Machine-learning estimates, not calculations

Formula & Space group & System & Theory & Remark & Result \\
\hline
baddeleyite-type HfO2 & - & complex of a hafnium atom occupying an oxygen site and a potassium interstitial & ML-predicted HSE06 & - & binding energy at E_F = the host's own trapped hole's level -0.91 eV \\
beta-Si3N4 & P63/m & Ge_Si substitutional defect adjacent to substitutional Se on the N site & ML-estimated HSE06 & - & binding energy with pair and constituents neutral 0.77 eV \\
alpha-Al2O3 & R-3c & Fe-on-Al substitution immediately neighbouring Br on the O sublattice & ML-predicted HSE06 & - & energy released by the reaction Br_O(+1) + Fe_Al(-2) → Br_O–Fe_Al(-1) 1.85 eV \\
ZnTe & - & Sb_int carrying total charge -1, zinc-blende & ML-HSE06 & - & hopping barrier for long-range diffusion 0.73 eV \\
4H-SiC & - & interstitially diffusing Ni in charge state +1 & surrogate HSE06 & - & diffusion barrier 1.72 eV \\
C & Fd-3m & F on the C sublattice paired with a single Fe interstitial at nearest-neighbour distance & ML-predicted HSE06 & - & pair binding energy (F_C(+1) + Fe_i(+1) → F_C–Fe_i(+2)) 1.77 eV \\
bulk 2H-WSe2 & - & Hf_W-V_W pair & estimated HSE06 & - & energy gain upon Hf_W(-1) + v_W(-1) → Hf_W–v_W(-2) 0.89 eV \\
wurtzite GaN & - & Co_i interstitial beside As on the N site & surrogate HSE06 & - & neutral-state association energy 0.22 eV \\
GaP & - & P-site As with an adjacent P vacancy carrying total charge -1, zinc-blende & ML-predicted HSE06 & - & migration barrier 2.79 eV \\
TiO2 & P42/mnm & Ni migration by the interstitial mechanism, rutile, charge +3 & ML-predicted r2SCAN & - & migration barrier 1.11 eV \\
β-Ga2O3 & C2/m & single Ga vacancy paired with a single As atom replacing Ga at nearest-neighbour distance & estimated HSE06 & - & charge-neutral pair binding energy 4.48 eV \\
ZnO & - & interstitially diffusing B [+1], wurtzite & surrogate HSE06 & - & migration enthalpy 1.16 eV \\
InGaZnO4 & P2/m & Zn vacancy adjacent to a single La atom replacing Ga, an ordered alloy & ML-predicted HSE06 & - & energy lowering upon pairing, La_Ga(0) + v_Zn(0) → La_Ga–v_Zn(0) 0.99 eV \\
ZnSe & - & -1 state of Ti on the Zn site paired with a Zn vacancy, zinc-blende & ML-estimated r2SCAN & - & kinetic barrier to long-range diffusion 1.55 eV \\
zinc-blende GaAs & F-43m & extra, interstitial fluorine atom beside gallium substituting for arsenic & surrogate HSE06 & shallow levels aren't counted & -2/-3 level, VBM-referenced 1.26 eV \\
Nb & - & vacancy-mediated B_Nb (V_Nb partner), bcc & ML-predicted r2SCAN & - & migration enthalpy 1.17 eV \\
monoclinic ZrO2 & P21/c & Ba-on-Zr substitution with interstitial H as its nearest neighbour & ML-estimated HSE06 & - & reaction energy gain for Ba_Zr(0) + H_i(+1) → Ba_Zr–H_i(+1) 0.43 eV \\
c-Si & - & Li at a Si site paired with interstitial H & ML-predicted HSE06 & shallow levels aren't counted & energy of the 0/-2 transition above the valence band top 1.09 eV \\
α-SnO & P4/nmm & complex of the Ta-on-Sn substitution and one B atom in place of a host Sn atom at nearest-neighbour separation & ML-estimated HSE06 & shallow levels aren't counted & thermodynamic charge transition level (+1/0) from the valence band 0.2 eV \\
SiGe, ordered as zinc blende (the real alloy is random) & - & Ni occupying one Ge site in the first coordination shell of the Ni interstitial & ML-HSE06 & - & binding energy, neutral complex from neutral partners 0.72 eV \\
bulk hexagonal BN & - & B on N's site next to Ge on B's site & ML-estimated HSE06 & shallow levels aren't counted & +1/0 level relative to the VBM 2.04 eV \\
Hf0.5Zr0.5O2 in hafnia's polar orthorhombic form, with Hf and Zr in alternate (001) planes & - & substitutional I on the O site and W on the Zr sublattice side by side & ML-predicted HSE06 & - & binding energy for I_O(+5) + W_Zr(+2) → I_O–W_Zr(+7) -0.95 eV \\
GeO2 & P3121 & vacancy-mediated I diffusion, α-quartz, on O's site, paired with a vacancy of O, charge +3 & ML-estimated HSE06 & - & rate-limiting migration barrier 2.95 eV \\
cubic Y2O3 & Ia-3 & F substituting for O paired with interstitial Li & ML-estimated HSE06 & shallow levels aren't counted & transition level above valence band (+2/0) 4.62 eV \\
molybdenite (MoS2) & P63/mmc & C substituting for S paired with Mn on the Mo site & ML-predicted HSE06 & shallow levels aren't counted & 0/-1 ionization level above the VBM 0.69 eV \\
rock-salt MgO & - & nearest-neighbour configuration of the Cu interstitial and a single B atom replacing Mg & surrogate HSE06 & - & binding energy (positive if they attract) (between neutral defects) 3.46 eV \\
bixbyite In2O3 & - & nearest-neighbor pair of strontium replacing an indium atom and substitutional germanium on the indium sublattice & ML-HSE06 & - & binding energy (positive if they attract) (Ge_In(+1) + Sr_In(-1) → Ge_In–Sr_In(0)) 0.62 eV \\
AlAs & - & Cu atom at an interstitial site in the 0 charge state, zinc-blende & surrogate r2SCAN & - & hopping barrier for long-range diffusion 0.39 eV \\
2H-WS2 & P63/mmc & nearest-neighbor pair of silicon substituting for sulfur and carbon in place of one sulfur atom & ML-estimated HSE06 & shallow levels aren't counted & transition level above valence band (-1/-2) 1.27 eV \\
tetragonal SrTiO3 & I4/mcm & Ca on Ti's site next to Ta on Sr's site & ML-predicted HSE06 & - & binding energy when E_F lies at the host's own trapped hole's level 0.35 eV \\
α-quartz SiO2 & P3221 & extra Na atom between lattice sites as a nearest neighbour of a single H interstitial & ML-HSE06 & - & binding energy (positive if they attract) (H_i(+1) + Na_i(+1) → H_i–Na_i(+2)) -1.13 eV \\
rhombohedral LaAlO3 & R-3c & nearest-neighbour configuration of a single Lu atom replacing Al and a single Cu interstitial & surrogate HSE06 & - & binding energy of the complex formed via Lu_Al(0) + Cu_i(+2) → Lu_Al–Cu_i(+2) 0.15 eV \\